# Neural-network predictions for real and hypothetical materials (not calculations)

ML-r2SCAN+U+rVV10 and HSE06 run on KMn₃O₆ (space group Cmcm, orthorhombic) finished: electronic part of the relative permittivity (εel) = 4.31
ML-DFT (r2SCAN) run on Al₃V₈(BO₃)₁₁ (space group R32, rhombohedral) finished: electronic part of the relative permittivity (εel) = 4.05
ML-HSE06, on the structure from r2SCAN run on HoBiO₃ (space group R3̄, rhombohedral) finished: electronic part of the relative permittivity (εel) = 4.45
ML-DFT (r2SCAN) run on Sr₂CdSeO₂ (space group Cmcm, orthorhombic) finished: electronic part of the relative permittivity at the r²SCAN level = 4.50
ML-r2SCAN and r2SCAN+rVV10 run on Sc2Sn3Te3S4O12 (space group I-4m2) finished: electronic part of the relative permittivity (εel) = 6.01
ML-DFT (r2SCAN) run on CsTl₃Ge₄S₆ (space group Pm, monoclinic) finished: electronic part of the relative permittivity at the r²SCAN level = 7.53
ML-hybrid DFT (HSE06) run on nickel pyroarsenate (Ni₂As₂O₇) (space group C2/m, monoclinic) finished: electronic part of the relative permittivity (εel) = 3.45
ML-hybrid DFT (HSE06) run on B₃AsP₂ (space group P3m1, trigonal) finished: electronic part of the relative permittivity (εel) = 8.6